A fitted model's guesses (not simulated directly):

Task: estimate the ML-r2SCAN result for paired Ge-on-Cu and Cu-on-Ge antisites in CuGe2 (I4/mmm, No. 139) (charge: 0).
Answer: defect formation energy E_form of a closely spaced antisite pair 0.93 eV

Task: estimate the ML-r2SCAN result for paired O-on-Au and Au-on-O antisites in YAu2O4 (C2/c, No. 15) (charge: 0).
Answer: defect formation energy E_form of a closely spaced antisite pair 4.98 eV

Q: What does ML-r²SCAN+U give for Cu and Si on each other's sites in Ca2CuSi2O7 (P-421m) (charge: 0)?
A: The defect formation energy E_form of a closely spaced antisite pair is 2.02 eV.

Task: estimate the ML-r2SCAN result for paired Pt-on-Sc and Sc-on-Pt antisites in SmSc3Ir2Pt6 (R-3m, No. 166) (charge: 0).
Answer: defect formation energy E_form of a closely spaced antisite pair 1.95 eV